Estimates, from a fitted model

Columns: ML-estimated bandgap [eV]; ML-estimated formation enthalpy [eV per atom]; ML-estimated polycrystalline bulk modulus [GPa]; ML-estimated melting temperature [K]
thallium praseodymium telluride (TlPrTe2) [C2/c, #15] is 0.92 -1.19 29.9 1394
Fe0.75Ca0.3Mg0.45Al1.5O4 is 2.64 -2.95 187 1839
rubidium scandium niobium selenide (Rb2ScNb2Se11) is 1.31 -0.98 21.1 1093
titanium copper thallium sulfide (TiCu3TlS4) is 1.80 -0.72 51 1182
vanadium ruthenium oxide (V5.52Ru0.48O13) is 1.20 -2.33 87 1316
calcium barium silver phosphide (CaBaAg2P2) is 1.11 -0.81 58 1395
ReH8Cl6N2 is 2.14 -0.68 15.0 479
gadolinium holmium oxide (Gd1.8Ho0.2O3) is 5.48 -3.80 137 2504
Zn2Al2Se5 is 2.90 -0.96 47.7 1341
zinc platinum oxide (Zn0.9995Pt0.0005O) is 3.26 -1.82 143 2245
rubidium copper silver sulfide (RbCu2.96Ag0.04S2) is 1.45 -0.60 44.4 1095
lanthanum mercury sulfide (La2HgS4) [Fd-3m, #227] is 2.07 -1.82 66 1621
SrLi(BO2)3 is 6.72 -2.85 56 1273
Cd0.98Zn0.02Te is 1.51 -0.51 41.3 1295
Na3P3Sn3In4S18 is 2.46 -0.66 26.8 960
ScCuSO is 2.53 -2.17 107 1697